| Crystal | Symmetry | Method | Result |
|---|---|---|---|
| Ba2CaMg2Si6NiO18 | P21/c | ML-r²SCAN+U and HSE06 | clamped-ion dielectric permittivity ε(∞) 2.77 |
| Mg5W3O14 | Cmce | ML-DFT-r2SCAN | clamped-ion dielectric permittivity ε(∞) 3.13 |
| SrCoHf2O6 | C2/c | ML-r²SCAN+U and HSE06 | clamped-ion dielectric permittivity ε(∞) 3.76 |
| LaMoSbO6 | Pnna | ML-DFT-r2SCAN | electronic contribution to the dielectric constant from r2SCAN 4.37 |
| C9H9BrO | P21/c | ML-DFT-r2SCAN | clamped-ion dielectric permittivity ε(∞) 2.99 |
| GaCSeO3F5 | P32 | ML-DFT-HSE06 | clamped-ion dielectric permittivity ε(∞) 2.29 |
| La2Fe10CoSnO17 | R3m | ML-DFT-HSE06 | clamped-ion dielectric permittivity ε(∞) 5.18 |
| RaMnS3 | P63/mmc | ML-DFT-HSE06 | clamped-ion dielectric permittivity ε(∞) 8.2 |
| BaW2F10 | C2/c | ML-DFT-HSE06 | clamped-ion dielectric permittivity ε(∞) 2.37 |
| Sr3Co2Ge4O14 | C2 | ML-DFT-HSE06 | clamped-ion dielectric permittivity ε(∞) 3.49 |
| C20H15NO | P-1 | ML-DFT-HSE06 | clamped-ion dielectric permittivity ε(∞) 3.13 |
| HgAlIO6 | P-31c | ML-DFT-r2SCAN | clamped-ion dielectric permittivity ε(∞) 4.20 |
| SiIrO4 | P2/c | ML-HSEsol | clamped-ion dielectric permittivity ε(∞) 7.31 |
| WN2 | P6422 | ML-DFT-HSE06 | clamped-ion dielectric permittivity ε(∞) 7.99 |
| Sr6Te3Se2S | C2/m | ML-DFT-HSE06 | clamped-ion dielectric permittivity ε(∞) 4.98 |
| CdZn3Se4 | P-43m | ML-DFT-HSE06 | clamped-ion dielectric permittivity ε(∞) 6.08 |